These calculated values have been blurred a little, so none is exact

At the approximate HSE06 level, the Y-on-Hf substitution and Lu on the Hf sublattice side by side in monoclinic HfO2 (remark: the host may rearrange around Lu_Hf–Y_Hf(+2); the host may rearrange around Lu_Hf–Y_Hf(+1)) shows a transition level above valence band (+2/+1) of 0.6 eV.
At the approximate HSE06 level, a nickel atom at an interstitial site beside sulfur on the silicon site in diamond cubic Si shows a +2/+1 level relative to the VBM of 0.64 eV.